According to ML-r²SCAN+rVV10, bilayer In2Te5 (remark: this method failed a lab check) has a work of separation of 0.283 J/m².